{"formula": "BeP2", "sg": "#15", "case": "O_P", "xc": "ML-r2SCAN with HSE06 band edges", "remark": "further charges may be stable", "trap level Et − Ev (-/0) [eV]": 1.0}
{"formula": "In0.8125Al0.1875As0.4375P0.5625–Al0.1875In0.8125P heterointerface, (001) orientation, at the in-plane lattice constant of InP", "xc": "ML-HSE06+SOC", "remark": "this method failed a lab check", "conduction-band offset (In0.8125Al0.1875P minus In0.8125Al0.1875As0.4375P0.5625) [eV]": 0.2}
{"formula": "I4/mcm TiSb2(101) on I4mm BaSrTi2O6(110) [perovskite (100)]", "xc": "ML-r2SCAN+rVV10 with HSE06 band edges", "remark": "this method failed a lab check", "electron injection barrier [eV]": 0.2}
{"formula": "Ni2Sn2Sb", "sg": "P21/m", "xc": "ML-r²SCAN", "compression modulus [GPa]": 98}
{"formula": "UFe7Si21Ir28", "sg": "P21/m", "xc": "ML-r²SCAN", "estimated band gap Eg [eV]": 0.0}
{"formula": "ZnGaAl", "sg": "Pnma", "xc": "ML-r²SCAN", "free-carrier plasma frequency [eV]": 8.4}
{"formula": "La2Mg3ScMn6N9 (20-1) surface", "sg": "#15", "xc": "ML-r²SCAN", "ionization energy [eV]": 2.9}
{"formula": "La59Nb15Ni26 metallic glass", "xc": "ML-r²SCAN", "remark": "a learned potential made the glass", "formation energy per atom [eV per atom]": 0.0}
{"formula": "Ti4Hg2Au3", "sg": "I4/mmm", "case": "(110) surface", "xc": "an ML model of the study of adsorption in HSE06 (starting from r2SCAN's structures)", "Ead of F using HSE06 [eV]": -2.1}
{"formula": "CaAgCoF6", "sg": "#72", "xc": "ML-r2SCAN+U and HSE06", "total (electronic + ionic) dielectric constant": 8}
{"formula": "ZnCdIn4S8", "sg": "C2", "xc": "ML-r2SCAN and HSE06", "total (electronic + ionic) dielectric constant": 9}
{"formula": "SiO2/HfO2 (amorphous, oxide dipole layer with Ce/P = 50/50)", "xc": "ML-r²SCAN", "remark": "a learned potential made the glass; this method failed a lab check; the HfO2 is largely crystalline", "gate threshold voltage shift [V]": -0.58}